Formula & Method & Remark & n-type Schottky barrier height [eV] \\
\hline
Ru(10$\bar{1}$0) contact to 1L InSe & ML-r²SCAN+rVV10 with HSE06 band edges & this method failed a lab check & 1.02 \\
HfN(100) contact to 1L HfSe$_{2}$ & ML-r²SCAN+rVV10 with HSE06 band edges & this method failed a lab check & 0.13 \\